Estimated by a model fitted to DFT

## m-hafnium(IV) oxide, Sn incorporated on the Hf sublattice neighboring vanadium in an interstitial position
ML-HSE06 results
E$_{b}$ (neutral defects, positive if bound): 0.51 eV

## 4H-carborundum (space group P6$_{3}$mc), Bi incorporated on the C sublattice neighboring Sc incorporated on the Si sublattice
ML-HSE06 results
E$_{b}$ ($\mathrm{Bi_{C}}^{-}$ + $\mathrm{Sc_{Si}}^{-}$ ⇌ ($\mathrm{Bi_{C}}$–$\mathrm{Sc_{Si}}$)$^{2-}$, positive if bound): 0.04 eV